These calculated values have been blurred a little, so none is exact.

The energy of segregation from the bulk that approximate r²SCAN (VASP, relaxed) assigns to the Sn-on-Si substitution with 1 Ti and 3 Si neighbours in the film of the a-Ti0.50Si0.50-on-Si contact (site 1, sample 10) is -0.43 eV.
Density functional theory with approximate r²SCAN (VASP, relaxed) puts the energy of segregation from the bulk for the boron impurity in an open-volume site of an amorphous Ti0.50Si0.50 contact film on silicon (site 1, empty coordination shell, sample 8) at -0.8 eV.
The approximate r²SCAN (VASP, unrelaxed, k points: 2) prediction for the energy of segregation from the bulk of the As-on-Si substitution with 6 Ti and 2 Si neighbours in the film of the a-Ti0.50Si0.50-on-Si contact (site 13, sample 6) is about -0.71 eV.
For a substitutional sulfur impurity at the Si0.5Ge0.5/amorphous Ti0.62(Si,Ge)0.38 junction (sample 3, atomic plane 3, germanium site 3, adjacent to 1 titanium, 1 germanium and 2 silicon atoms), the approximate r²SCAN (VASP, relaxed) energy of segregation from the bulk is about -2.03 eV.
In the approximate r²SCAN (Ansatz, on VASP's structure, k points: 4) description of P in a void on the film side of the a-Ti0.50Si0.50/Si interface (sample 23, site 2, coordinated by 3 Ti and 5 Si), the energy of segregation from the bulk is 0.7 eV.
For In for Si in plane 1 (site 1, with 4 Si as neighbours) at a contact of amorphous Ti0.50Si0.50 on Si, sample 8, the energy of segregation from the bulk expected from approximate r²SCAN (VASP, relaxed, spin orbit: False) is -0.75 eV.
The predicted energy of segregation from the bulk for the indium impurity occupying silicon site 1 in plane 1, surrounded by 4 Si, at an amorphous Ti0.50Si0.50 contact on silicon (sample 8), using approximate r²SCAN (VASP, relaxed, spin orbit: False), is about -0.89 eV.
Question: For S for Ge in plane 3 (site 6, with 1 Ge and 3 Si as neighbours) at a contact of amorphous Ti0.50(Si,Ge)0.50 on Si0.5Ge0.5, wide sample 7, what is the energy of segregation from the bulk in approximate r²SCAN (VASP, relaxed)? Answer: about -0.96 eV.
If approximate HSE06 (Ansatz, unrelaxed, spin orbit: False) is used for Sb in a void on the film side of the a-Ti0.50Si0.50/Si interface (sample 23, site 1, coordinated by 4 Ti and 5 Si), the resulting energy of segregation from the bulk is about -0.2 eV.
With approximate HSE06+SOC, the energy of segregation from the bulk for B for Si in the film (site 1, with 1 Ni and 3 Si as neighbours) at a contact of amorphous Ni0.50Si0.50 on Si, sample 3 is -0.3 eV.
Next is the arsenic impurity occupying silicon site 4 in plane 2, surrounded by 4 Si, at an amorphous Pt0.50Si0.50 contact on silicon (sample 2), where approximate r²SCAN (Ansatz, on VASP's structure) puts the energy of segregation from the bulk at about -0.7 eV.
When Si-site P at the junction of amorphous Ti0.50(Si,Ge)0.50 with Si0.5Ge0.5 (sample no. 4, layer 2, site no. 1, local environment: 3 Ge, 1 Si) is treated with approximate r²SCAN (VASP, relaxed, force limit: 0.01), the energy of segregation from the bulk is -0.59 eV.
As for a substitutional indium impurity at the amorphous-Mo0.33Si0.67-on-Si contact (sample 1, atomic plane 2, Si site 3, first shell of 1 Mo and 4 Si), the energy of segregation from the bulk with approximate HSE06+SOC comes out at -2.3 eV.
We consider P for Si in the film (site 2, with 2 Ti and 4 Si as neighbours) at a contact of amorphous Ti0.50Si0.50 on Si, sample 8, for which the approximate HSE06 (VASP, unrelaxed, k points: 2) energy of segregation from the bulk is about -0.10 eV.
